Estimates, from a fitted model

# ML-estimated refractive index; ML-estimated thermal expansion coefficient α [10⁻⁶/K]; ML-estimated fundamental gap [eV]; ML-estimated incompressibility [GPa]; ML-estimated melting point [K]
BaGeS3 2.19 14 3.06 30 1245
ScBr3Na12O6 1.68 26 3.81 39 1224
Tb2NCl3 2.00 15 3.47 51 1331
AgBi2BrO3 2.41 16 2.30 39 974
Li2PdF4 1.53 24 2.92 51 946
SnH6Cl6O2 1.64 32 4.60 11 362
KSrI3 (potassium strontium iodide) 1.81 36 4.88 15 807
NaKCr2O7 1.84 25 2.29 25 746
BaZn2H4NCl7 1.68 24 5.69 19 566
Sr2ScO3Cl 1.90 13 5.28 90 2045
Li0.8Na1.2CO3 1.52 27 6.55 38 978
Si0.99B0.01 3.51 2.9 1.10 100 1500
Li2Ca2S3O12 1.56 17 8.00 50 1073
KAlH2CO5 1.54 21 6.90 41 896
GeH7S4Br3 1.85 30 3.22 9 359
PtH6O3F4 1.61 26 3.27 27 450